Estimates, from a fitted model

# ML-estimated elastic stiffness constant C44 [GPa]; ML-estimated highest Raman-active frequency [cm^-1]; ML-estimated formation enthalpy [eV/atom]
HfSe₂O₈ is 43 992 -1.56
HfFe₁.₉₄Co₀.₀₆ is 90 341 -0.29
NiC is 110 875 0.16
SrPrGaO4 is 72 656 -3.11
Ni2Ge [Fm-3m] is 42 283 -0.30
Fe3Si0.9Ni0.1 is 130 350 -0.23
W₆Co is 120 281 0.06
GaBr is 11 151 -0.72
In₃BP₄ is 52 627 -0.23
BaZr₀.₇Ti₀.₃O₃ is 100 721 -3.59
Mo₃Sb₅.₄₉Te₁.₅₁ [#229] is 74 266 -0.16
Cd₂Si [#225] is 33 202 0.03
H₁.₃F₀.₇ is 2.7 3120 -1.08
SnTi₃ [#194] is 37 281 -0.38
NiDyPr₂PO₈ is 63 972 -3.19
Nb₀.₈₈Al₀.₈Ni₀.₇Co₅.₆₂ is 120 344 -0.21
Cd₇MgS₈ is 16 341 -0.88
Al₀.₆Fe₁.₄O₃ is 90 751 -2.22
Ce₀.₄La₀.₆O₁.₉₁₅ is 55 551 -3.75
Ag₀.₉₉₇₇Pt₀.₀₀₂₃ is 48 168 0.01
Mn₂Ba₃S₇ is 21 433 -1.60
Mo0.95Cr0.05N0.86 is 180 633 -0.46
CdSiPd₂ is 65 305 -0.53
La₂RbCl₇ is 12 235 -2.70
WYb₆O₁₂ [#148] is 78 755 -3.50
CuMg is 51 256 -0.10
Mg₀.₉₉Mn₀.₀₁O₂H₂ is 22 4014 -1.92
Fe₀.₉₈Mg₀.₀₂CO₃ is 40 1444 -1.57
Cs18InGa3Sb9As is 6.8 221 -0.57
Ru₂Br is 24 294 -0.08
CuSr₄Cl₂F₈ is 28 486 -3.52
Gd5Co3 is 18 194 -0.15